Rough figures, taken from calculations and perturbed at random

InGaZnO4 (P2/m), Al_Ga-Sn_Ga complex, an ordered alloy by approximate HSE06 -> neutral binding energy -0.17 eV
monoclinic HfO2 (P21/c), Si on Hf's site next to Y on Hf's site by approximate HSE06 -> binding energy (positive if they attract) (Si_Hf(0) + Y_Hf(-1) → Si_Hf–Y_Hf(-1)) 0.66 eV
4H-SiC, single Ge atom replacing Si in the first coordination shell of a vacant Si site by approximate HSE06 (remark: Ge_Si–v_Si can rearrange into a lower defect; v_Si can rearrange into a lower defect) -> binding energy of the pair in charge state -3 -0.39 eV
zinc-blende GaAs, As vacancy and the Ga vacancy on neighbouring sites by approximate HSE06 (remark: v_As can rearrange into a lower defect; v_Ga can rearrange into a lower defect) -> binding energy of the pair in charge state -2 1.98 eV
HfZrO4, interstitial N atom with charge +3, ordered ferroelectric by approximate HSE06 -> migration enthalpy (along [1 -1 0]) 0.82 eV
α-quartz SiO2, 1NN complex of Ge substituting for Si with one F atom in an interstitial position by approximate HSE06 (remark: Ge_Si–F_i can rearrange into a lower defect; F_i can rearrange into a lower defect) -> binding energy for Ge_Si(0) + F_i(-1) → Ge_Si–F_i(-1) -0.14 eV
wurtzite GaN (P63mc), complex of F on the N site and substitutional F on the N sublattice by approximate HSE06 -> binding energy of the +4 complex -1.65 eV
ZnS, Sb atom at an interstitial site carrying total charge +1, zinc-blende by approximate r2SCAN -> rate-limiting migration barrier (in all three dimensions) 0.57 eV